Neural-network predictions (not calculations):

According to ML-r2SCAN with HSE06 band edges, the LaSn3/AlN(0001) interface (remark: this method failed a lab check) has an electron barrier of 2.33 eV.